Surrogate-model predictions for real and hypothetical materials (not simulated directly)

Calculations on melt-quenched amorphous Ge$_{58}$Sb$_{15}$Te$_{27}$ with ML-r2SCAN+rVV10 (remark: a learned potential made the glass) yield a mass per unit volume of 5.5 g/cm3.